Estimates from a network trained on simulations for known or invented materials (not calculations)

Formula; Symmetry; Case; Method; Remark; (0/-1) CTL above the VBM [eV]
RuAgCuRaF11; P-1; substitutional chlorine impurity at the radium site; ML-r2SCAN+rVV10 with HSE06 band edges; further charges may be stable; 1.6
Co5Ta4As5; I-4; substitutional palladium impurity at the arsenic site; ML-r2SCAN with HSE06 band edges; further charges may be stable; 1.1
ordered CuAlTe1.5S0.5; C2; tellurium monovacancy; ML-r2SCAN+rVV10 with HSE06 band edges; further charges may be stable; 1.2
ScCuBaTe2Se; Cmcm; substitutional chromium impurity at the scandium site; ML-r2SCAN+rVV10 with HSE06 band edges; further charges may be stable; 0.7
LaCrO4Cl; P21/c; O vacancy; ML-HSE06 hybrid DFT; further charges may be stable; 3.0
MgAg2GeTe4; I-42m; substitutional nitrogen impurity at the tellurium site; ML-HSE06 hybrid DFT; further charges may be stable; 0.1
HgZnLu6CO11F4; P-1; substitutional lithium impurity at the zinc site; ML-HSE06 hybrid DFT; further charges may be stable; 0.7
GeSe2O6; Pa-3; substitutional ruthenium impurity at the germanium site; ML-r2SCAN with HSE06 band edges; further charges may be stable; 3.9
barium zinc niobate; P-3m1; interstitial hydrogen; ML-HSE06 hybrid DFT; further charges may be stable; 4.1
magnesium titanate; R3c; substitutional nitrogen impurity at the oxygen site; ML-r2SCAN with HSE06 band edges; further charges may be stable; 2.2
MgSnP2; P21/c; Mg on P's site; ML-r2SCAN with HSE06 band edges; further charges may be stable; 1.1
calcium ferrite-type strontium scandate; -; substitutional fluorine impurity at the oxygen site; ML-r2SCAN with HSE06 band edges; further charges may be stable; 5.3
Ca6Sb2NP; P21/c; Sn on Sb's site; ML-r2SCAN+rVV10 with HSE06 band edges; further charges may be stable; 0.5
PtSbP; P2_13; substitutional aluminum impurity at the antimony site; ML-DD-RSH-CAM; further charges may be stable; 0.1
RbSbS2; P-1; substitutional carbon impurity at the antimony site; ML-r2SCAN+rVV10 with HSE06 band edges; further charges may be stable; 1.2
ordered BaSn0.5Ge0.5P2; I-4; substitutional tungsten impurity at the germanium site; ML-r2SCAN with HSE06 band edges; further charges may be stable; 1.3